None of the values below was calculated or measured; each is a machine-learned estimate of what the named method would yield. Some random noise has been added.

Property: interfacial work of separation (both surfaces relaxed, impurity retained by the one that binds it more strongly); system: CuAu(101) on TaSi2(11-21) (C40 structure) with F at 6.1 atoms per nm² where the two meet (remark: this method has passed no lab check, and failed one on pairs that react); estimated r2SCAN+rVV10 value: 1.2 J m-2.
For the relaxed separation energy per unit area for the interface between Ag(111) and HfSi(111) (FeB structure) containing C impurities at 1.0e15 cm⁻² (remark: not checked against measurements), the estimated r2SCAN meta-GGA value is 1.0 J m-2.
The estimated r2SCAN meta-GGA number for the interfacial work of separation of BaWO4(001) (scheelite structure) covered first with S at 1.20 monolayer coverage and then with In(101) (remark: not checked against measurements) is about 0.04 J m-2.
For the separation energy per unit area (after relaxation, impurity kept on the side that minimizes the energy) of the Nb(110)/MgO(001) (rock salt structure) junction incorporating 0.22 ML of O (remark: not checked against measurements), estimated r2SCAN meta-GGA yields 0.7 J m-2.
Method: estimated r2SCAN meta-GGA; property: relaxed separation energy per unit area; structure: ZrO2-terminated BaZrO3(001) (cubic perovskite structure) covered first with an amount of H equivalent to 0.46 ML and then with TiAl(101) (remark: not checked against measurements); value: 0.8 J m-2.
For an interface holding S at a coverage of 0.50 ML between Bi(0001) and TaN-terminated TaN(10-11) (tungsten carbide structure) (remark: not checked against measurements), the work of separation (relaxed separated slabs minus the joined interface, per unit area, with the impurity on its preferred side) at the estimated r2SCAN meta-GGA level of theory is 0.43 J m-2.
For the Ni(001)-on-Pd-terminated PdCoO2(0001) (delafossite structure) interface carrying N impurities at 1.0e15 cm⁻² (remark: this method has passed no lab check, and failed one on pairs that react), we find the estimated r2SCAN+rVV10 impurity-modified work of separation to be about 3.1 J m-2.
Estimated impurity-modified work of separation for Nb(110) bonded to Pb-terminated PbTiO3(100) (tetragonal perovskite structure) with an amount of F equivalent to 0.89 ML in between (remark: not checked against measurements) (estimated r2SCAN meta-GGA): 0.19 J m-2.
The predicted separation energy per unit area (after relaxation, impurity kept on the side that minimizes the energy) for an interface holding P impurities at 5.8e14 cm⁻² between Al(001) and Ga2O3(010) (β-gallia structure) (remark: not checked against measurements), using estimated r2SCAN meta-GGA, is about 1.3 J m-2.
Checked the estimated r2SCAN meta-GGA work of separation for Zr(0001) deposited over Zr impurities at 3.4e14 cm⁻² on Hf-terminated HfB2(0001) (aluminium diboride structure) (remark: not checked against measurements) and got about 3.93 J m-2.
Using estimated r2SCAN+rVV10, we find that the interfacial work of separation (both surfaces relaxed, impurity retained by the one that binds it more strongly) for a film of W(110) on HfN(110) (rock salt structure) with 4.6 atoms/nm² of H at the interface (remark: this method has passed no lab check, and failed one on pairs that react) is 3.04 J m-2.
For the work of separation (relaxed, with the impurity staying on whichever surface gives the lower energy) of the Sn(100)/W-terminated W2B(001) (CuAl2 structure) stack with B at a dose of 6.5e14 cm^-2 between the layers (remark: this method has passed no lab check, and failed one on pairs that react), estimated r2SCAN+rVV10 yields 2.16 J m-2.
Method: estimated r2SCAN+rVV10; property: relaxed work of separation (cost per unit area of detaching the film, with the impurity on the more favourable face); structure: Rh(111) deposited over N at a dose of 1.1e15 cm^-2 on LaScO3(001) (orthorhombic perovskite structure) (remark: this method failed a lab check: a work of adhesion's change between two substrates); value: 0.6 J m-2.
